a-Ge12Te83Se5 (at.%) / ML-r2SCAN+rVV10 (remark: a learned potential made the glass) / formation energy E_f: 0.1 eV per atom
amorphous Nb45Ta34Y13Zr8 oxide / ML-r2SCAN+rVV10 (remark: a learned potential made the glass) / formation energy E_f: -3.1 eV per atom
a-Ge37Si18Te12S33 (at.%) / ML-r2SCAN+rVV10 (remark: a learned potential made the glass) / formation energy E_f: -0.2 eV per atom
a-Sc2O3–Ta2O5–HfO2 (43.2 mol% Sc2O3, 26.3 mol% Ta2O5, 30.5 mol% HfO2) / ML-r2SCAN+rVV10 (remark: a learned potential made the glass) / formation energy E_f: -3.5 eV per atom
a-Hf53Ni39N8 (at.%, mass density 2.422 g cm⁻³) / ML-r2SCAN+rVV10 (remark: a learned potential made the glass) / formation energy E_f: -0.5 eV per atom
a-ZrO2–Sc2O3 (87 mol% ZrO2, 13 mol% Sc2O3) / ML-r2SCAN+rVV10 (remark: a learned potential made the glass) / formation energy E_f: -3.7 eV per atom
a-Zr55Ge3Sb7S35 (at.%) / ML-r2SCAN+rVV10 (remark: a learned potential made the glass) / formation energy E_f: -1.2 eV per atom
a-B0.75Al0.25O0.6N0.6 / ML-r2SCAN+rVV10 (remark: a learned potential made the glass) / formation energy E_f: -1.8 eV per atom